# Neural-network predictions (not calculations)

Within ML-r2SCAN+rVV10 on a learned potential's paths, interstitial Ba diffusion in Ba6PS2I3 in C2/m (path: the easiest) is found to have a migration energy of 0.71 eV. Nb diffusion via vacancies in RuNbO5 in P21/c (ion charge: 3, path: the easiest) was studied in ML-r2SCAN on a learned potential's paths, where its migration energy equals 2.66 eV. Gd diffusion via vacancies in GdPS4 in I41/amd (ion charge: 3, path: the easiest) was studied in ML-r2SCAN on a learned potential's paths, where its migration energy equals 1.69 eV. Interstitial Ge diffusion in Sr3In2Ge in Pnma (path: the easiest) was studied in ML-r2SCAN on a learned potential's paths, where its migration energy equals 0.68 eV. Nb diffusion via vacancies in NbPdGe in F-43m (path: the easiest) was studied in ML-r2SCAN on a learned potential's paths, where its migration energy equals 1.73 eV. Interstitial Ga diffusion in CaGa2Ge2 in P-3m1 (path: the easiest) was studied in ML-r2SCAN on a learned potential's paths, where its migration energy equals 0.45 eV. Interstitial C diffusion in Lu5HfC5 in C2/m (path: the easiest) was studied in ML-r2SCAN on a learned potential's paths, where its migration energy equals 1.30 eV. Interstitial Se diffusion in Ba3RhSe5 in P-1 (path: the easiest) was studied in ML-r2SCAN on a learned potential's paths, where its migration energy equals 0.49 eV. Y diffusion via vacancies in Y3PaO7 in C2221 (ion charge: 3, path: the easiest) was studied in ML-r2SCAN on a learned potential's paths, where its migration energy equals 2.44 eV. In diffusion via vacancies in LuZn10InP4Se6 in R-3m (ion charge: 2, path: the easiest) was studied in ML-HSE06 on a learned potential's paths, where its migration energy equals 1.14 eV. Interstitial S diffusion in NaBaBS3 in C2/m (path: the easiest) was studied in ML-HSE06 on a learned potential's paths, where its migration energy equals 0.55 eV. Within ML-r2SCAN on a learned potential's paths, Ca diffusion via vacancies in CaTiO3 in Pm-3m (ion charge: 2, path: the easiest) is found to have a migration energy of 2.67 eV. Se migration by the vacancy mechanism in AlSiSe3 in P-31m (charge: -2, path: the easiest) was studied in ML-r2SCAN+rVV10 on a learned potential's paths, where its migration energy equals 1.50 eV. Within ML-HSE06 on a learned potential's paths, Zn diffusion via vacancies in ZnGaSbS in R3m (ion charge: 2, path: the easiest) is found to have a migration energy of 0.96 eV. Within ML-r2SCAN+U on a learned potential's paths, O diffusion via vacancies in Ba4Zr3O10 in Cmce (ion charge: -2, path: the easiest) is found to have a migration energy of 0.62 eV. Ag diffusion via vacancies in Ag3AsO4 in C2/c (ion charge: 1, path: the easiest) was studied in ML-r2SCAN on a learned potential's paths, where its migration energy equals 0.19 eV. Interstitial N diffusion in ScZr3N3 in Cm (path: the easiest) was studied in ML-r2SCAN on a learned potential's paths, where its migration energy equals 2.07 eV. Interstitial Pt diffusion in Pt in P63/mmc (path: the easiest) was studied in ML-r2SCAN on a learned potential's paths, where its migration energy equals 0.71 eV. Within ML-HSE06 on a learned potential's paths, F diffusion via vacancies in Ba5As3F in I4/mcm (ion charge: -1, path: the easiest) is found to have a migration energy of 1.85 eV. Ru diffusion via vacancies in TiRu3 in P-6m2 (path: the easiest) was studied in ML-r2SCAN on a learned potential's paths, where its migration energy equals 1.41 eV. Mn diffusion via vacancies in Sr3Mn9SnO20 in P1 (ion charge: 3, path: the easiest) was studied in ML-r2SCAN+U on a learned potential's paths, where its migration energy equals 1.68 eV. In migration by the interstitial mechanism in InGa3As4 in P-43m (charge: 3, path: the easiest) was studied in ML-r2SCAN on a learned potential's paths, where its migration energy equals 0.79 eV. Within ML-r2SCAN on a learned potential's paths, Se migration by the vacancy mechanism in SnSe in Pnma (charge: -2, path: the easiest) is found to have a migration energy of 0.64 eV. Within ML-r2SCAN on a learned potential's paths, Mn migration by the interstitial mechanism in Li2Ni5MnO8 in Immm (charge: 1, path: the easiest) is found to have a migration energy of 1.14 eV.